About these data: all values are estimated by a machine-learned model of the named method and are neither calculated nor measured. Some random noise has been added.

Checked the ML-predicted r2SCAN+rVV10 relaxed film-substrate work of separation for the TiN(001)/lithium niobate-type LiTaO3(11-20) stack with C at a coverage of 0.17 ML between the layers (remark: this method failed a lab check: a work of adhesion's change between two substrates) and got about 1.2 J/m².
Checked the ML-predicted r2SCAN relaxed interfacial work of separation for the Cu(111)/B-ended CuAl2-type Mo2B(001) interface after the addition of 9.0 B atoms per square nanometre (remark: not checked against measurements) and got 3.0 J/m2.
For the Cr interstitial in the first coordination shell of one F atom in place of a host O atom in fluorite CeO2, we find the ML-predicted HSE06 binding energy (cost of moving the two defects far apart, all species neutral) to be 0.3 eV.
The ML-predicted r2SCAN value of the interfacial segregation energy for Ga at a site normally held by Si at the interface of NbGe2 on Si(001) (remark: an idealized interface) is -0.64 eV.
For the minimum segregation energy (interface minus semiconductor interior, at the most favourable site) for an interface between CoAl and Si(001) containing substitutional S on the Si site (remark: an idealized interface), the ML-predicted r2SCAN value is -1.9 eV.
Density functional theory with ML-predicted HSE06 puts the trap binding energy (last interstitial only, all species neutral, positive if trapped) for a single Ru interstitial bound to the dopant-decorated vacancy InV in Si at 2.94 eV.
We report the ML-predicted r2SCAN+rVV10 interfacial work of separation (both surfaces relaxed, impurity retained by the one that binds it more strongly) for the Sn(100)/rock salt-type NbN(001) stack with 2.1 atoms/nm² of B between the layers (remark: this method has passed no lab check, and failed one on pairs that react) as 1.5 J/m².
The defect-pair binding energy (all species neutral, positive for attraction) for substitutional B on the Mo site in the first coordination shell of As at a site normally held by Mo in monolayer MoSe2, according to ML-predicted HSE06, is 1.4 eV.
The ML-predicted r2SCAN+rVV10 prediction for the work of separation (relaxed, with the impurity staying on whichever surface gives the lower energy) of the Ni(001)/SrO-ended cubic perovskite-type SrTiO3(001) interface with 1/4 ML of O (remark: this method failed a lab check: a work of adhesion's change between two substrates) is 0.86 J/m2.
Density functional theory with ML-predicted HSE06 puts the neutral binding energy (referenced to the two isolated neutral defects, positive if pairing is favoured) for the Ti-on-Si substitution immediately neighbouring a single Nb atom replacing Si in Si (Fd-3m) at 2.4 eV.
The neutral binding energy (referenced to the two isolated neutral defects, positive if pairing is favoured) for a defect pair in zinc-blende BAs with the P_As substitutional defect next to Mo at a site normally held by B, according to ML-predicted HSE06, is about 0.91 eV.
The predicted relaxed work of separation for an interface holding H impurities at 5.8e14 cm⁻² between In(101) and sinoite-type Si2N2O(010) (remark: this method failed its lab check), using ML-predicted r2SCAN+rVV10, is 0.22 J/m2.
Applied to the Cl interstitial and the Sb-on-B substitution on neighbouring sites in BN (P63/mmc) (remark: all defects neutral), ML-predicted HSE06 gives the binding energy as 4.3 eV.
Method: ML-predicted r2SCAN+rVV10; property: relaxed work of separation; structure: TiN(001) on ZnTiO3(10-14) (ilmenite structure) with O at a dose of 1.4e15 cm^-2 between them (remark: this method failed a lab check: a work of adhesion's change between two substrates); value: 0.6 J/m².
For the Fe_i defect in the interfacial region of amorphous La0.8Si0.2O1.6/Si(001) (remark: an idealized interface; a learned potential made the glass), the interfacial dopant segregation energy expected from ML-predicted r2SCAN is -0.62 eV.
Note on Ge (Fd-3m) with substitutional S sitting right next to an interstitial Ag atom: defect-pair binding energy (all species neutral, positive for attraction) with ML-predicted HSE06 is 1.04 eV.
With exchange and correlation described by ML-predicted HSE06, the binding energy of the added interstitial for Si containing the H interstitial attached to a vacancy decorated with one Mg on adjacent substitutional sites (remark: all defects neutral) is 2.4 eV.
